- Tl2LiUBr8 [#10]: ML-r2SCAN+U CBM effective mass 10 m₀
- Pd3B/SiGe(001) metal-semiconductor junction: ML-r2SCAN with HSE06 band edges (remark: this method failed a lab check) ΦBn 0.7 eV
- β-Al0.25In0.25Ga1.5O3/β-Al0.5In0.5GaO3 heterojunction on β-Al1.5Ga0.5O3(010): an ML model of a dielectric-dependent hybrid + SOC (remark: this method failed a lab check) valence band step from the second layer to the first layer -0.2 eV
- CdGaPSe [#160]: ML-r2SCAN and r2SCAN+rVV10 ion-clamped dielectric constant 8
- CuMg2O3(100) surface [#14]: ML-r2SCAN+U+rVV10 surface energy per unit area 1.2 J m-2
- Ag2SnSeTe2(100) surface [#36]: ML-r2SCAN+rVV10 ionization potential (IP) 5.2 eV
- BiZrO4 [#13]: ML-r2SCAN (remark: without LO-TO splitting) top zone-centre optical mode 668 cm⁻¹
- Pnma Ca2GeO4(100) on Pnma GeS(001): ML-r2SCAN+rVV10 with HSE06 band edges valence band step from the substrate to the film -2.6 eV
- In0.75Ga0.25As0.5625Sb0.4375/Al0.25Ga0.75P0.0625Sb0.9375 heterojunction on InP(001): ML-HSE06 + SOC (remark: this method failed a lab check) conduction band step from the first layer to the second layer 0.8 eV
- Rh(111)/V2C(110) (ζ-Fe2N type) interface: ML-r2SCAN+rVV10 (remark: this method failed a lab check) interfacial cleavage energy 5.0 J m-2
- BaSnSb2S6 [#163], silver interstitial (Ag_i): an ML model of the study of a defect (r2SCAN, against HSE06's band edges) (remark: further charges may be stable) defect formation energy at mid-gap under the most favorable growth conditions 0.1 eV
- C16H23N3O6 [#2]: ML-r2SCAN formation enthalpy -0.3 eV/atom
- YPt3(110) grown on ZnSb2O6(100): ML-r2SCAN+rVV10 (remark: this method failed a lab check) work of separation (WoS) 2.4 J m-2
- double perovskite Ba2InNbO6(110) surface, from the bulk band edges: ML-HSE06 ionization potential (IP) 7.1 eV
- GeSbS glass (atomic ratio Ge:Sb:S = 42:25:33): ML-r2SCAN+D3 (remark: a learned potential made the glass) energy of formation per atom -0.1 eV/atom
- glassy FeZrB (atomic ratio Fe:Zr:B = 81:12:7): ML-r2SCAN (remark: a learned potential made the glass; the modulus is about 15% above a fully relaxed glass's) Young's modulus of elasticity 131 GPa
- Pnma YScO3(100) on C2/c Ta2O5(110): ML-r2SCAN+rVV10 with HSE06 band edges valence band step from the substrate to the film 0.1 eV
- Ag2SiO3 [P212121]: ML-PBEsol K0 92 GPa
- TiBe16Ge15As32(111) surface [#81], from the bulk band edges: ML-HSE06 ionization potential (IP) 5.2 eV
- SrNbF7 [#11]: ML-r2SCAN ε(0) 10
- amorphous Si95Ta5 oxynitride with 22% N: ML-r2SCAN (remark: a learned potential made the glass) energy of formation per atom -2.4 eV/atom
- BiBWO6 [P31c], N on O's site: an ML model of the study of a defect (r2SCAN, against HSE06's band edges) (remark: further charges may be stable) defect formation energy at mid-gap under the most favorable growth conditions 2.6 eV
- Sr2Ru3O10 [#1]: ML-r2SCAN ion-clamped dielectric constant (r²SCAN) 9
- YFeN2 [#12], nitrogen vacancy diffusion, ion charge: -2, path: the easiest: ML-r2SCAN+rVV10 on a learned potential's paths diffusion barrier 1.5 eV
- Mn4Nb2Co8B2C3 [#127]: ML-r2SCAN modulus of rigidity (G) 121 GPa
- BaIrAs2 [#11]: ML-r2SCAN estimated energy gap 0.0 eV
- C8H3B2Cl4MnO3 [#2]: ML-HSE06 estimated energy gap 4.1 eV
- Zr2Mg12Zn7 [P-6], Mg and Zn on each other's sites, charge: 0: ML-r2SCAN formation energy of a close antisite pair 0.4 eV
- InGaAs (In content 75%)/Al0.5Ga0.5As0.0625Sb0.9375 heterojunction on InAs(001): ML-HSE06 + SOC (remark: this method failed a lab check) conduction band step from the first layer to the second layer 1.3 eV
- Dy3Fe4Si3BOs2C2 [#10]: ML-r2SCAN (remark: without LO-TO splitting) top zone-centre optical mode 971 cm⁻¹
- AlN(11-20)/BaMg2Sb2(0001) interface: ML-r2SCAN+rVV10 with HSE06 band edges valence band step from the substrate to the film -2.3 eV
- Ba(N3)2 [Fddd]: an ML model of an optimally tuned hybrid with spin-orbit coupling estimated energy gap 6.7 eV